Surrogate-model predictions

[surrogate r2SCAN+rVV10] film of cubic SiGe(110) on monoclinic Sr₂B₂O₅(100): interface separation energy = 0.9 J/m^2
[surrogate r2SCAN+rVV10] film of cubic PdCu₃(100) on cubic HfN(100): interface separation energy = 2.9 J/m^2
[surrogate r2SCAN+rVV10] film of monoclinic ZrTe₃(101̄) on fcc Rh(111): interface separation energy = 2.2 J/m^2
[surrogate r2SCAN+rVV10] film of orthorhombic Ag₃PSe₄(010) on triclinic Bi₄O₇(010): interface separation energy = 0.5 J/m^2
[surrogate r2SCAN+rVV10] Pnma MoGe2(001) on P63/mmc Mg(10-10): interface separation energy = 2.2 J/m^2
[surrogate r2SCAN+rVV10] Pm-3m ZrRh3(111) on P-3m1 La2O2S(0001) (remark: this method failed a lab check: work of separation): interface separation energy = 1.5 J/m^2
[surrogate r2SCAN+rVV10] film of tetragonal PaAs₂(001) on cubic LaSe(100): interface separation energy = 1.1 J/m^2
[surrogate r2SCAN+rVV10] film of orthorhombic PtGe₂(110) on α-Ta(110): interface separation energy = 3.6 J/m^2
[surrogate r2SCAN+rVV10] film of hcp Lu(101̄1) on hexagonal Tm(101̄1): interface separation energy = 2.6 J/m^2
[surrogate r2SCAN+rVV10] P213 CoSi(100) on P63/mmc Re(10-10): interface separation energy = 4.6 J/m^2
[surrogate r2SCAN+rVV10] P63/mmc Co(0001) on P42/mbc SeO2(100) (remark: this method failed a lab check: work of separation): interface separation energy = 1.1 J/m^2
[surrogate r2SCAN+rVV10] film of B₂₇-TiB(101) on C15 LuIr₂(111): interface separation energy = 4.9 J/m^2
[surrogate r2SCAN+rVV10] Pbcm CaNb2O4(010) on R-3 CaPtF6(11-20): interface separation energy = 3 J/m^2
[surrogate r2SCAN+rVV10] interface between Cd(0001) and Ta₂Si(101) (remark: this method has passed no lab check, and failed one on pairs that react): work of interfacial separation per unit area = 2.1 J/m^2
[surrogate r2SCAN+rVV10] film of tetragonal CoSn₂(101) on orthorhombic SrH₂(011) (remark: this method failed a lab check: work of separation): interface separation energy = 1.1 J/m^2
[surrogate r2SCAN+rVV10] film of hexagonal Nb₂GaC(0001) on orthorhombic FeAl₆(001): interface separation energy = 4.1 J/m^2
[surrogate r2SCAN+rVV10] Pm-3m FeNi3(100) on Fm-3m BaTe(100) (remark: this method failed a lab check: work of separation): interface separation energy = 1.4 J/m^2
[surrogate r2SCAN+rVV10] interface between TiAl(101) and PbF₂(111) (remark: this method failed a lab check: a work of adhesion's change between two substrates): work of interfacial separation per unit area = 1.3 J/m^2
[surrogate r2SCAN+rVV10] P63/mmc Cd(10-10) on Pm-3m PaIr3(110): interface separation energy = 3.3 J/m^2
[surrogate r2SCAN+rVV10] Pb(001) on HfO2(210) (polar orthorhombic hafnia structure) (remark: this method failed a lab check: a work of adhesion's change between two substrates): work of interfacial separation per unit area = 0.6 J/m^2
[surrogate r2SCAN+rVV10] film of cubic TiW(110) [bcc (110)] on fcc Pt(110): interface separation energy = 5.8 J/m^2
[surrogate r2SCAN+rVV10] film of tetragonal Ni₃P(100) on tetragonal TaMoN(001): interface separation energy = 2.4 J/m^2
[surrogate r2SCAN+rVV10] P-6m2 TaN(11-20) on P63/mmc Ho(10-10): interface separation energy = 3.4 J/m^2
[surrogate r2SCAN+rVV10] interface between Ir(001) and Al-terminated AlB₂(0001) (remark: this method has passed no lab check, and failed one on pairs that react): work of interfacial separation per unit area = 6.2 J/m^2
[surrogate r2SCAN+rVV10] film of hexagonal Hf₅Si₃(101̄1) on fcc Pt(110): interface separation energy = 5.8 J/m^2
[surrogate r2SCAN+rVV10] film of hexagonal Nb₃S₄(101̄0) on orthorhombic ScGe₂(021): interface separation energy = 1.7 J/m^2
[surrogate r2SCAN+rVV10] film of orthorhombic HfSi(001) on tetragonal CuAl₂(211): interface separation energy = 2.7 J/m^2
[surrogate r2SCAN+rVV10] film of trigonal Sb₂Te(0001) on monoclinic Hf₂Te(001): interface separation energy = 0.6 J/m^2
[surrogate r2SCAN+rVV10] film of hexagonal Zn(0001) on β-K₂SO₄(100) (remark: this method failed a lab check: work of separation): interface separation energy = 0.3 J/m^2
[surrogate r2SCAN+rVV10] film of cubic LuRh₂(110) on rhombohedral B₁₃C₂(011̄2): interface separation energy = 4.3 J/m^2
[surrogate r2SCAN+rVV10] film of tetragonal Sr₄P₂O(001) on cubic SrSe(100): interface separation energy = 0.6 J/m^2
[surrogate r2SCAN+rVV10] film of monoclinic Nb₂Se₃(101̄) on cubic Laves phase ScNi₂(100): interface separation energy = 1.9 J/m^2